Sc2Mo2O7 (Fd-3m), Mo vacancy by ML-r²SCAN with HSE06 band edges (remark: further charges may be stable) -> donor level (+1/0) below E_c 1.46 eV
orthorhombic SrB2O4 (Pbcn), point defect F_{O} by ML-HSE06 (remark: further charges may be stable) -> donor level (+1/0) below E_c 1.82 eV
BaS2 (C2/c), F on S's site by ML-HSE06 (remark: further charges may be stable) -> donor level (+1/0) below E_c 1.71 eV
rhombohedral CdSnF6 (R-3), point defect O_{F} by ML-HSE06 (remark: further charges may be stable) -> donor level (+1/0) below E_c 4.62 eV